Estimates, from a fitted model

ML-estimated formation enthalpy [eV/atom]:
Er5Au24 | -0.45
CrOBr4 | -0.83
Cs6KO4 | -1.24
Ge0.9Si0.1F2 | -2.27
CeCa0.1Cu0.9O2.982 | -2.61
La0.99Gd0.01I3 | -1.77
CaDy2O4 (space group Pnma, No. 62) | -3.71
InHS2 | -0.52